Estimated by a model fitted to DFT

cubic AlP (110) deposited on tetragonal MgF₂ (110); estimated r2SCAN+rVV10; work of separation (WoS) 1 J/m2
cubic AuZn (100) deposited on cubic Ta₃Al₂C (100); estimated r2SCAN+rVV10; work of separation (WoS) 3.71 J/m2
Pnma Sr3SiO(100) on Ia-3 Sc2O3(110); estimated r2SCAN+rVV10; work of separation (WoS) 1.09 J/m2
B2 ErMg (110) deposited on cubic TiC (100); estimated r2SCAN+rVV10; work of separation (WoS) 2.64 J/m2
rhombohedral Bi₃Se₄ (0001) deposited on hexagonal Zn (0001); estimated r2SCAN+rVV10; work of separation (WoS) 0.41 J/m2
monoclinic ScNbO₄ (110) deposited on HfO₂ (010) (Pbca); estimated r2SCAN+rVV10; work of separation (WoS) 1.86 J/m2
CsCl-type LiTl (110) deposited on hexagonal Zr (101̄1); estimated r2SCAN+rVV10; work of separation (WoS) 2.08 J/m2
rock-salt ThP (100) deposited on hexagonal InN (112̄0); estimated r2SCAN+rVV10 (remark: this method failed a lab check: work of separation); work of separation (WoS) 2.68 J/m2
fcc Cu (110) deposited on bcc Cr (110); estimated r2SCAN+rVV10; work of separation (WoS) 3.55 J/m2
SnSe (010) (Cmcm) deposited on cubic SrS (100); estimated r2SCAN+rVV10; work of separation (WoS) 0.59 J/m2
R-3m Sr3V2O8(0001) on R-3 CaPtF6(01-12); estimated r2SCAN+rVV10; work of separation (WoS) 0.43 J/m2
cubic TiPtSn (100) deposited on orthorhombic OsP₂ (101); estimated r2SCAN+rVV10; work of separation (WoS) 2.72 J/m2
cubic Ba₃SnO (110) deposited on fcc Co (100); estimated r2SCAN+rVV10; work of separation (WoS) 1.04 J/m2
AgMg(110) on HfO2(001) (tetragonal zirconia structure); estimated r2SCAN+rVV10 (remark: this method failed a lab check: a work of adhesion's change between two substrates); interfacial cleavage energy 1.05 J/m2
Pm-3m SrTl(110) on I-4 BAsO4(100); estimated r2SCAN+rVV10 (remark: this method failed a lab check: work of separation); work of separation (WoS) 1.01 J/m2
cubic ScAl₃ (110) deposited on tetragonal Pd₄Se (100); estimated r2SCAN+rVV10; work of separation (WoS) 4.42 J/m2